Surrogate-model predictions

surrogate HSE06 gives C on Ga's site next to interstitial Li in wurtzite GaN (P63mc) a binding energy (positive if they attract) (Fermi level at mid-gap) of 0.32 eV. surrogate HSE06 gives Ba on Ga's site next to C on Ga's site in zinc-blende GaAs (F-43m) (remark: shallow levels aren't counted) a transition level above valence band (+2/+1) of 0.05 eV. surrogate HSE06 gives the (Nb_Mo + As_Mo) complex in 2H-moly disulfide (P63/mmc) a binding energy (positive if they attract) (As_Mo(+1) + Nb_Mo(-1) → As_Mo–Nb_Mo(0)) of 0.36 eV. ML-predicted r2SCAN gives the O–vacancy pair moving on the Si sublattice in 3C-carborundum (singly positive) a migration barrier of 7.06 eV. ML-estimated HSE06 gives the (Zn_In + Ta_In) complex in zinc-blende indium monophosphide (F-43m) a binding energy (positive if they attract) (Ta_In(+2) + Zn_In(-1) → Ta_In–Zn_In(+1)) of 0.59 eV. surrogate HSE06 gives the (S_N + Hf_Si) complex in beta-trisilicon tetranitride (P63/m) a binding energy (positive if they attract) (Hf_Si(0) + S_N(-1) → Hf_Si–S_N(-1)) of 1.28 eV. surrogate r2SCAN predicts that B diffusing interstitially in rock-salt magnesium monoxide (singly positive) has a migration barrier of 1.84 eV. ML-estimated HSE06 predicts that the (Ni_i + P_Si) complex in c-elemental silicon has a binding energy (positive if they attract) (P_Si(+1) + Ni_i(0) → P_Si–Ni_i(+1)) of -0.08 eV. surrogate HSE06 predicts that the (C_O + Be_Sn) complex in alpha-tin(II) oxide (P4/nmm) has a binding energy (positive if they attract) (Be_Sn(0) + C_O(+4) → Be_Sn–C_O(+4)) of 2.6 eV. estimated HSE06 predicts that the (Ni_i + S_F) complex in cubic CaF2 (calcium difluoride) (Fm-3m) has a binding energy (positive if they attract) (S_F(-1) + Ni_i(0) → S_F–Ni_i(-1)) of 0.85 eV. surrogate HSE06 predicts that the (Cl_i + Sn_Al) complex in α-aluminum(III) oxide has a binding energy (positive if they attract) (Sn_Al(-1) + Cl_i(-1) → Sn_Al–Cl_i(-2)) of 0.44 eV. surrogate HSE06 gives interstitial F next to interstitial F in wurtzite ZnO (P63mc) (remark: shallow levels aren't counted) a transition level above valence band (0/-1) of 1.4 eV. estimated HSE06 gives the (C_i + Zn_C) complex in cubic C (carbon) (Fd-3m) (remark: shallow levels aren't counted) a transition level above valence band (0/-1) of 3.05 eV. ML-predicted HSE06 predicts that the (Fe_i + Ti_Hf) complex in polar orthorhombic hafnium(IV) oxide (Pca21) (remark: shallow levels aren't counted) has a transition level above valence band (-2/-4) of 5.74 eV. ML-HSE06 gives Sn on Ti's site next to Ta on Ti's site in rutile TiO2 (P42/mnm) (remark: shallow levels aren't counted) a transition level above valence band (+1/0) of 3.18 eV. ML-predicted HSE06 predicts that Mn on Al's site next to interstitial O in wurtzite AlN (P63mc) has a binding energy (positive if they attract) (Fermi level at the conduction band's bottom) of -0.75 eV. estimated HSE06 predicts that the (N_i + Br_O) complex in wurtzite beryllium monoxide (remark: shallow levels aren't counted) has a transition level above valence band (0/-2) of 6.51 eV. ML-r2SCAN predicts that W diffusing interstitially in monoclinic zirconium(IV) oxide (net charge 0) has a migration barrier of 2.79 eV. estimated HSE06 predicts that the (Fe_Cd + C_Te) complex in zinc-blende cadmium(II) telluride (remark: shallow levels aren't counted) has a transition level above valence band (-1/-2) of 0.81 eV. estimated HSE06 gives the (Si_O + N_O) complex in cubic diindium trioxide (remark: shallow levels aren't counted) a transition level above valence band (+5/+3) of 1.35 eV. estimated r2SCAN gives As migration by the interstitial mechanism in InGaZnO4 (P2/m) (ordered crystalline, charge +5) a migration barrier of 1.98 eV. estimated HSE06 predicts that Zn on Al's site next to interstitial Cl in rhombohedral LaAlO3 (R-3c) has a binding energy (positive if they attract) (Zn_Al(+1) + Cl_i(+2) → Zn_Al–Cl_i(+3)) of 0.4 eV. surrogate HSE06 gives the (Se_i + Mo_W) complex in 2H-tungsten(IV) selenide a binding energy (positive if they attract) (between neutral defects) of 0.08 eV. surrogate HSE06 gives the (O_i + Ni_Y) complex in cubic yttrium sesquioxide a binding energy (positive if they attract) (Ni_Y(-1) + O_i(-2) → Ni_Y–O_i(-3)) of -0.18 eV.